Properties predicted by machine learning for materials that may not exist.

We ran ML-HSE06 on a-Si–Al–Y–O–N (25.2 at.% Si, 6.4 at.% Al, 6 at.% Y, 49.3 at.% O and 13.1 at.% N) (remark: a learned potential made the glass) and found that its predicted band gap (tail states included) is 4.77 eV.
When a-GaTeSe (atomic ratio Ga:Te:Se = 8:16:76) is calculated with ML-HSE06 (remark: a learned potential made the glass), the predicted band gap (tail states excluded) is 1.66 eV.